At the ML model of a dielectric-dependent hybrid+SOC level, a β-AlGaO3/β-(AlxGa1−x)2O3 (x = 0.375) heterostructure, (−201) orientation, at the in-plane lattice constant of β-Al1.25Ga0.75O3 (remark: this method failed a lab check) shows a hole barrier from the first layer into the second of -0.1 eV. According to an ML model of a dielectric-dependent hybrid+SOC, NaNbO3/SrZr0.75Hf0.25O3 on Ca0.5Pb0.5Zr0.5Sn0.5O3(001) (remark: this method failed a lab check) has a hole barrier from the first layer into the second of 0.7 eV. At the ML model of a dielectric-dependent hybrid+SOC level, a β-(AlxGa1−x)2O3 (x = 0.125)/β-Ga2O3 heterostructure, (001) orientation, at the in-plane lattice constant of β-Al1.25Ga0.75O3 (remark: this method failed a lab check) shows a hole barrier from the first layer into the second of 0.0 eV. At the ML model of a dielectric-dependent hybrid+SOC level, a LaxBi1−xAlO3 (x = 0.5)/BaTiO3 heterostructure, (001) orientation, at the in-plane lattice constant of NaSbO3 (remark: this method failed a lab check) shows a hole barrier from the first layer into the second of 0.1 eV. At the ML model of a dielectric-dependent hybrid+SOC level, a β-AlxIn1−xGaO3 (x = 0.5)/β-Al1.25In0.5Ga0.25O3 heterostructure, (010) orientation, at the in-plane lattice constant of β-Ga2O3 (remark: this method failed a lab check) shows a hole barrier from the first layer into the second of 0.4 eV. At the ML model of a dielectric-dependent hybrid+SOC level, a β-Al1.25In0.5Ga0.25O3/β-Ga2O3 heterostructure, (−201) orientation, at the in-plane lattice constant of β-Al1.25In0.25Ga0.5O3 (remark: this method failed a lab check) shows a hole barrier from the first layer into the second of 0.1 eV. At the ML model of a dielectric-dependent hybrid+SOC level, a β-Al0.75In0.5Ga0.75O3/β-(AlxGa1−x)2O3 (x = 0.375) heterostructure, (010) orientation, at the in-plane lattice constant of β-AlIn0.25Ga0.75O3 (remark: this method failed a lab check) shows a hole barrier from the first layer into the second of 0.0 eV. According to an ML model of a dielectric-dependent hybrid+SOC, a Sr0.5Pb0.5Sn0.75Ti0.25O3/BaSnxTi1−xO3 (x = 0.25) heterostructure, (001) orientation, at the in-plane lattice constant of KTaO3 (remark: this method failed a lab check) has a hole barrier from the first layer into the second of 0.7 eV. According to an ML model of a dielectric-dependent hybrid+SOC, a SrZrxSn1−xO3 (x = 0.25)/KxAg1−xNbO3 (x = 0.5) heterostructure, (001) orientation, at the in-plane lattice constant of Ba0.5Ca0.5Hf0.75Ge0.25O3 (remark: this method failed a lab check) has a hole barrier from the first layer into the second of -1.0 eV. At the ML model of a dielectric-dependent hybrid+SOC level, BiGaO3/PbHf0.5Ti0.5O3 on SrTiO3(001) (remark: this method failed a lab check) shows a hole barrier from the first layer into the second of -0.1 eV. At the ML model of a dielectric-dependent hybrid+SOC level, a KxAg1−xSbO3 (x = 0.5)/KTaO3 heterostructure, (001) orientation, at the in-plane lattice constant of KTa0.25Nb0.75O3 (remark: this method failed a lab check) shows a hole barrier from the first layer into the second of 0.6 eV. According to an ML model of a dielectric-dependent hybrid+SOC, a KTaO3/PbZrxGe1−xO3 (x = 0.25) heterostructure, (001) orientation, at the in-plane lattice constant of SrTiO3 (remark: this method failed a lab check) has a hole barrier from the first layer into the second of -1.0 eV.